In place of calculations or measurements, all entries below give a machine-learned model's estimate of what the named method would yield. Some random noise has been added.

Result for a defect pair of a substitutional Ag impurity at the Ge site and the Al interstitial (Ag_Ge–Alᵢ) in zinc-blende SiGe (F4̄3m, alloy in an ordered configuration), ML-predicted HSE06 level, association energy (neutral defects, positive = bound): 3.0 eV.
Estimated binding energy Eb (neutral pair from neutral constituents, positive if bound) for the complex formed by aluminum incorporated on the germanium sublattice and tungsten incorporated on the silicon sublattice (Al_Ge–W_Si) in zincblende Si0.5Ge0.5 (F-43m, no. 216, alloy in an ordered configuration) (ML-predicted HSE06): about 0.2 eV.
The predicted complex binding energy (> 0 is attractive) for neutral pair from neutral constituents for a complex of a vanadium interstitial defect and Sb on the Si site in zinc-blende SiGe (chemically ordered alloy), using ML-predicted HSE06, is about 0.2 eV.
ML-predicted HSE06 | the palladium-titanium pair (Pd_i–Ti_Si) in Si-I | binding energy (neutral defects, isolated defects minus complex) | about 2.1 eV
Evaluating the E_bind (neutral pair from neutral constituents, positive = bound) for the tantalum-tantalum pair (Ta_Ge–Taᵢ) in diamond-cubic germanium with ML-predicted HSE06 gives about 2.1 eV.
The table lists the ML-predicted HSE06 interstitial-to-cluster binding energy for the vacancy-dopant cluster B2V in diamond cubic Si (Fd-3m) after capturing an interstitial C atom (remark: all defects neutral) as 4.1 eV.
With exchange and correlation described by ML-predicted HSE06, the binding energy (positive if they attract) (between neutral defects) for C on Si's site next to Pt on Si's site in zinc-blende SiGe (F-43m, an ordered alloy) is 0.07 eV.
The predicted sequential binding energy (energy with which the preformed neutral cluster holds one further neutral interstitial) for the Zn interstitial held at the vacancy-dopant cluster Te4V in diamond-cubic Ge (Fd-3m), using ML-predicted HSE06, is 0.5 eV.
For reference, the ML-predicted HSE06 pairing energy (energy cost of separating the pair) for neutral pair from neutral constituents for the Sc interstitial paired with an Y substitutional on Ge in zinc-blende SiGe (an ordered alloy) is 2.6 eV.
The Eb (neutral pair from neutral constituents, positive means attraction) obtained with ML-predicted HSE06 for the Mg-Ru pair (Mg_Si–Ru_i) in Si is 2.17 eV.
For a system consisting of the Sr_Ge–Zr_Ge pair in diamond-cubic germanium (Fd-3m), the ML-predicted HSE06 binding energy (isolated defects minus complex) for neutral pair from neutral constituents is about 2.32 eV.
Entry for Li on Si's site next to interstitial vanadium in diamond cubic Si (Fd-3m): ML-predicted HSE06 pairing energy for neutral defects (isolated defects minus complex) = about 2.91 eV.
Property: E$_{bind}$ (neutral pair from neutral constituents, positive = bound); system: Co on Ge's site next to interstitial Cl in diamond-cubic Ge (Fd-3m); ML-predicted HSE06 value: about 0.95 eV.
According to ML-predicted HSE06, the binding energy (positive if they attract) (between neutral defects) for Pt on a lattice site adjacent to Bi on a lattice site in Ge equals about 1.00 eV.
